Output of a DFT surrogate for possibly hypothetical materials (not first-principles results).

Formula & Symmetry & Method & Result \\
\hline
CoPO4 & Pnma & ML-r2SCAN+U & maximum integrated spin magnetization within an atomic sphere 3.07 Bohr magnetons \\
GaFeMg2 & P6_3/mmc, no. 194 & ML-DFT (r2SCAN) & absorptive part ε_2 of the complex permittivity for 633 nm light 21.5 \\
Au2CuBa6P & R3, no. 146 & ML-DFT (r2SCAN) & crystal density 5.03 g/cm³ \\
ScTi3N4 & I-43m, no. 217 & ML-DFT (r2SCAN) & crystal density 5.03 g/cm³ \\
Al5Fe2P5Pd3Rh20 & P4/mmm & ML-DFT (r2SCAN) & elastic modulus 247 GPa \\
AuZn2Ir5B2 & P4/mbm, no. 127 & ML-DFT (r2SCAN) & absorptive part ε_2 of the interband dielectric function averaged from 800 to 2500 nm 33.5 \\
Th2H2SeS2 & R-3m, no. 166 & ML-r2SCAN + spin-orbit coupling & k-linear conduction-band spin-splitting coefficient 0.0000 eV Å \\
Bi9AgB3Te9 & P4mm, no. 99 & ML-r2SCAN+rVV10 & absorption cross section per unit volume of a small sphere in water from 400 to 700 nm 9.9 μm²/μm³ \\
AgBiGe2O6 & C2/c & ML-r2SCAN shifted to the HSE06 gap & absorption coefficient at 589 nm from direct transitions 0.0 per μm \\
Sr3GaN3 & P63/m & ML-hybrid DFT (HSE06) & predicted lowest direct bandgap 1.56 eV \\
Mn4NbSc & R3m, no. 160 & ML-DFT (r2SCAN) & L* (CIELAB colour) 78.8 \\
Rh3Ca4Si & I-42m, no. 121 & ML-DFT (r2SCAN) & mean sound speed 2.48 km s⁻¹ \\
BeRaH4 & Pnma, no. 62 & ML-r2SCAN shifted to the HSE06 gap & direct-transition absorption onset at α = 1 × 10⁴ cm⁻¹ 5.04 eV \\
CeSe2Br2 & C2/m & ML-r2SCAN + spin-orbit coupling & VB spin splitting 0.00 meV \\
Ti8C2N & C2/m, no. 12 & ML-DFT (r2SCAN) & C44 94.5 GPa \\
InRa2O3F & P4/nmm, no. 129 & ML-DFT (r2SCAN) & shear-wave speed c_s 2.12 km s⁻¹ \\